Estimated by a model fitted to DFT

When cubic YPt3(111) on rhombohedral Bi4Se3(0001) is calculated with estimated r²SCAN+rVV10, the W_sep is 1.67 J/m2.
We ran estimated r²SCAN+rVV10 on rhombohedral Sb(0001) on hexagonal Tm(0001) and found that its W_sep is 1.77 J/m2.